1. GeSi5C6 (P3m1), (02-21)-oriented surface: ML-DFT-r2SCAN surface formation energy 3.3 J/m^2
2. AlYFe4 (P3m1), (01-11)-oriented surface: ML-DFT-r2SCAN surface formation energy 1.8 J/m^2
3. CoTi3 (P4/mmm), (113) surface: ML-DFT-r2SCAN surface formation energy 2.1 J/m^2
4. PtTe7Se32 (P1), (1-10)-oriented surface: ML-r2SCAN+rVV10 surface formation energy 0.2 J/m^2